Machine-learning estimates, not calculations

Compound, Symmetry, Case, Functional, Remark, Charge-state transition level (4+/3+) referenced to the VBM [eV]
MgO, Fm-3m, B on Mg's site next to interstitial Cr, ML-predicted DFT-HSE06, shallow levels aren't counted, 1.31